Surrogate-model predictions

1. LaRh(001) (Cmcm)/CaSnO3(001) (Pnma) interface: ML-estimated r²SCAN+rVV10 (remark: this method failed a lab check: work of separation) ideal work of separation (W_sep) 2.28 J m⁻²
2. CaSO4(001) (Cmcm)/ZrGeO4(112) (I41/a) interface: ML-estimated r²SCAN+rVV10 ideal work of separation (W_sep) 0.92 J m⁻²
3. Cu3Al(001) (Pmmn)/TiAlN2(110) (P4/mmm) [rock salt (100)] interface: ML-estimated r²SCAN+rVV10 ideal work of separation (W_sep) 1.66 J m⁻²
4. LaAsTe(001) (Pnma)/MgI2(01-11) (P-3m1) interface: ML-estimated r²SCAN+rVV10 ideal work of separation (W_sep) 0.75 J m⁻²
5. HfTe3(001) (P21/m)/CaAg(001) (Cmcm) interface: ML-estimated r²SCAN+rVV10 ideal work of separation (W_sep) 1.62 J m⁻²
6. Na3P(10-10) (P63/mmc)/SrGeTeO6(0001) (P312) interface: ML-estimated r²SCAN+rVV10 ideal work of separation (W_sep) 1.3 J m⁻²
7. Pmmn RuB2(110) on I4/mmm In(110): ML-estimated r²SCAN+rVV10 ideal work of separation (W_sep) 1.88 J m⁻²
8. VTc(110) (Pm-3m)/YZn(100) (Pm-3m) interface: ML-estimated r²SCAN+rVV10 ideal work of separation (W_sep) 3.52 J m⁻²